Surrogate-model predictions

compound	symmetry	case	theory	remark	result
CaF2	Fm-3m	Ge hopping between interstitial positions, fluorite-type, neutral charge state	surrogate DFT-r2SCAN	-	migration barrier 0.79 eV
Si	-	P(Si)-C(i)	ML-predicted DFT-HSE06	-	complex binding energy (neutral pair from neutral constituents, > 0 is attractive) 0.99 eV
HfO2	Pca21	B(Hf)-Lu(Hf)	estimated DFT-HSE06	-	complex binding energy ((B(Hf)-Lu(Hf))[4−] from B(Hf)[3−] + Lu(Hf)[1−], > 0 is attractive) -0.19 eV
GeO2	P42/mnm	diffusion of the Fe(Ge)-V(Ge) complex, rutile, 4- charge state	ML-predicted DFT-r2SCAN	-	migration barrier 2.68 eV
hexagonal La2O3	-	Ga(O)-Mg(La)	ML-predicted DFT-HSE06	-	complex binding energy ((Ga(O)-Mg(La))[1−] from Ga(O)[0] + Mg(La)[1−], > 0 is attractive) 1.07 eV
cubic GaAs	-	Br on As's site next to C on As's site	ML-predicted DFT-HSE06	-	complex binding energy (neutral pair from neutral constituents, > 0 is attractive) 1.38 eV
zinc-blende InP	F-43m	W on In's site next to interstitial Co	ML-predicted DFT-HSE06	-	complex binding energy ((W(In)-Co(i))[1+] from W(In)[0] + Co(i)[1+], > 0 is attractive) 0.39 eV
GaN	P63mc	Mn migration by the vacancy mechanism, wurtzite, on Ga's site, paired with a vacancy of Ga, charge -2	ML-DFT-r2SCAN	-	migration barrier 2.32 eV
HfO4Zr	Pc	Si(Hf)-O(i), ordered alloy	ML-predicted DFT-HSE06	-	complex binding energy (Fermi level at the host's own trapped hole's level, > 0 is attractive) 0.57 eV
θ-Al2O3	C2/m	Sr on Al's site next to interstitial F	estimated DFT-HSE06	-	complex binding energy (Fermi energy at the valence band edge, > 0 is attractive) 0.73 eV
4H-CSi	P63mc	B(Si)-Te(Si)	ML-DFT-HSE06	-	complex binding energy (neutral pair from neutral constituents, > 0 is attractive) 2.79 eV
AlN	-	Ba(Al)-Mn(Al)	surrogate DFT-HSE06	shallow levels aren't counted	(2−/1−) CTL above the VBM 3.27 eV
cubic O3Y2	Ia-3	Al(Y)-La(Y)	ML-DFT-HSE06	-	complex binding energy ((Al(Y)-La(Y))[0] from Al(Y)[0] + La(Y)[0], > 0 is attractive) 0.24 eV
rhombohedral LaAlO3	R-3c	Y on Al's site next to interstitial N	estimated DFT-HSE06	-	complex binding energy (Fermi energy at the conduction band edge, > 0 is attractive) 0.29 eV
OZn	-	Co hopping between interstitial positions, neutral charge state	ML-predicted DFT-HSE06	-	migration barrier 0.47 eV
N2OSi2	Cmc21	Cr hopping between interstitial positions, orthorhombic, neutral charge state	ML-predicted DFT-HSE06	-	migration barrier 0.45 eV